ML-r²SCAN0 gives strontium orthosilicate (Sr2SiO4) (Cmc21, #36) a total (electronic + ionic) dielectric constant of 12.8. ML-r²SCAN and r²SCAN+rVV10 predicts that Sn3P4 (P-43m, #215) has a total (electronic + ionic) dielectric constant of 15.0. ML-r²SCAN gives SrSnAs2 (Fdd2) a total (electronic + ionic) dielectric constant of 18.5. ML-r²SCAN predicts that MgGeAsP (Cc, #9) has a total (electronic + ionic) dielectric constant of 11.3. ML-r²SCAN+U and HSE06 predicts that PrCo2F9 (C2, #5) has a total (electronic + ionic) dielectric constant of 8.5. ML-r²SCAN predicts that Sr2(BO3)Br (P-3m1, #164) has a total (electronic + ionic) dielectric constant of 7.4. ML-r²SCAN and r²SCAN+rVV10 gives Mg2GeS3 (C2/m, #12) a total (electronic + ionic) dielectric constant of 51.7. ML-r²SCAN+U, with HSE06's ε∞ predicts that Bi3Fe2InO9 (Cc, #9) has a total (electronic + ionic) dielectric constant of 41.3. ML-r²SCAN+U and HSE06 predicts that NiFe2(PO4)2 (P21/c, #14) has a total (electronic + ionic) dielectric constant of 7.0. ML-r²SCAN and r²SCAN+rVV10 predicts that AgInGeSe4 (I-4) has a total (electronic + ionic) dielectric constant of 10.4. ML-r²SCAN+U and HSE06 gives MnFe3In4O12 (P63/mmc) a total (electronic + ionic) dielectric constant of 15.4. ML-r²SCAN and r²SCAN+rVV10 predicts that Ca5GeP2 (C2/c, #15) has a total (electronic + ionic) dielectric constant of 19.8.